# A fitted model's guesses for real and hypothetical materials (not first-principles results)

amorphous SiO₂/HfO₂ gate stack with 75% Dy–25% Tl oxide dipole layer
functional: ML-r2SCAN meta-GGA
remark: a learned potential made the glass; this method failed a lab check; the HfO2 is largely crystalline
ΔV_T: -0.589 V

P63/mmc NiSb(10-10) on P4/nmm Bi2OS2(001)
functional: ML-r2SCAN+rVV10 with HSE06 band edges
remark: this method failed a lab check
n-type Schottky barrier: -0.08 eV

amorphous Si93Sr7 oxynitride with 16% N
functional: ML-r2SCAN meta-GGA
remark: a learned potential made the glass
static dielectric constant ε_0: 5.28

ZnO/In0.125Al0.875N on In0.3125Al0.6875N(0001)
functional: ML-HSE06 + spin-orbit coupling
remark: this method failed a lab check
barrier height for holes going from ZnO to In₀.₁₂₅Al₀.₈₇₅N: 0.45 eV